Neural-network predictions for real and hypothetical materials (not first-principles results):

With an ML model of a dielectric-dependent hybrid + spin-orbit coupling, we obtain for PbHf0.25Ge0.75O3/KNbO3 on LaInO3(001) (remark: this method failed a lab check) a valence band offset ΔE$_{v}$ (positive if lower in KNbO$_{3}$) of 0.43 eV.
With ML-r²SCAN, we obtain for a Ba$_{3}$Zr gate on a-Al$_{2}$O$_{3}$ (remark: a learned potential made the glass; this method failed a lab check) a gate electrode EWF of 3.27 eV.
With ML-r2SCAN+U, we obtain for Be9CrFe4MoO18 (P-1) a compression modulus of 198 GPa.
Calculations on ZrFeC$_{2}$ (No. 129) with ML-r2SCAN, quasi-harmonic to first order yield a r2SCAN-calculated average linear thermal expansivity at T = 300 K of 6.8 ppm/°C.
With ML-r2SCAN+rVV10, we obtain for a Fe (110) coating on MoN-terminated MoN (11$\bar{2}$0) (δ-MoN type) (remark: this method failed a lab check) an interfacial cleavage energy of 4.00 J m⁻².
With ML-r²SCAN, we obtain for Y2Zr4Ta6GaRu3 (Pmmm) a formation energy from the elements of -0.27 eV atom⁻¹.
Calculations on NaIn$_{3}$S$_{5}$ (No. 55) (T/K = 300) with ML-r2SCAN+rVV10 yield an isotopically pure lattice thermal conductivity of 1.29 W m⁻¹ K⁻¹.
Calculations on a-Ga$_{0.58}$In$_{0.42}$O$_{1.5}$ with ML-r²SCAN (remark: a learned potential made the glass) yield an ε$_{s}$ of 13.5.
Calculations on ordered Ti$_{2.5}$Hf$_{2.5}$Ge$_{3}$ (No. 38) with ML-r²SCAN yield a formation energy from the elements of -0.76 eV atom⁻¹.
With ML-r²SCAN, we obtain for the TaCrB(100) surface (No. 69) a work function φ of 4.59 eV.
With ML-r²SCAN, we obtain for Ca3Sn2P6N4 (Fddd) an electronic dielectric permittivity ε$_{el}$ (r2SCAN meta-GGA) of 8.3.
Calculations on the TaMo(010) surface (No. 65) with ML-r2SCAN+rVV10 yield a work function φ of 4.83 eV.